Within ML-r2SCAN with hybrid band edges, GaN with an a-Nb0.6Lu0.4O2.1 overlayer (remark: a learned potential made the glass; this method failed a lab check) is found to have an electron barrier of 1.0 eV.

tetragonal MgCeN2 in #122 was studied in ML-DFT-r2SCAN, where its electronic permittivity equals 8.